Estimates, from a fitted model

# ML-estimated bulk modulus [GPa]; ML-estimated formation enthalpy [eV atom⁻¹]; ML-estimated thermal conductivity λ [W/(m K)]
AuCo₃ = 174 0.07 56
Ba₂CaTl₂Ni₂O₈ = 112 -1.88 1.83
Ba₂CaTl₂Zn₂Se₈ = 35.5 -1.22 0.499
Al2Mo3N = 235 -0.41 6.7
FCuGe3 = 68 -0.56 15.4
Cs₂SeI₆ = 12.3 -0.77 0.416
Cd0.2Mn0.8Te = 34.4 -0.51 2.02
Zn₀.₇₄Fe₀.₁₇₈₂Mn₀.₀₀₁₈Mg₀.₀₈Sc₁.₉₉O₄ = 179 -3.32 6.4
Pb₃Ni₉V₂TiO₁₉ = 128 -1.65 2.25
Sn₂In₄Sm = 50 -0.32 12.9
Mn₁₇Nd₂ = 94 -0.05 3.78
TiCo12 = 182 -0.10 35.4
CaGe4S4O13 = 34.4 -1.70 2.49
Ru₄YSi₁₂ = 174 -0.47 5.7
Pt₄NaPm = 156 -0.74 14.5
SnTePd = 84 -0.47 7.2
RhYbBa₃O₆ = 106 -2.78 1.59
Ti₂Al₀.₈Sn₀.₂C = 144 -0.76 30.8
Ti0.92Hf0.08 = 104 -0.03 16.2
BiTmO₃ = 90 -2.56 1.50
Pt₂Mo₃N = 376 -0.36 12.5
Ti₀.₈V₀.₂ = 105 0.00 14.0
HgAl4O7 = 142 -2.94 4.51
Bi₃TeBr = 33.3 -0.27 0.58
Ba3Mo0.4W0.6NbO8.5 = 81 -2.99 1.14
Mn₃Al₂Ti₃O₁₂ = 166 -2.99 3.14
CaSr₂P₆O₁₈ = 61 -2.85 1.99
DySi₃AgO₈ = 92 -2.97 1.61
Cs₄PbBr₅.₁Cl₀.₉ = 11.0 -1.79 0.271
Co₃GeC₂ = 210 0.02 13.5
Al₂Zn₂Ba₂CaO₈ = 105 -2.95 1.75
HgS₂ (space group Pa3̄) = 55 -0.17 1.57